crystal & symmetry & case & method & oxygen adsorption energy E_ads at the HSE06-D4 level [eV] \\
\hline
Ca₂₄Zr₃Fe₁₀N₂₅ & Pmm2 & (210) slab & an ML model of the study of adsorption in HSE06+D4 (starting from r2SCAN's structures) & -1.64 \\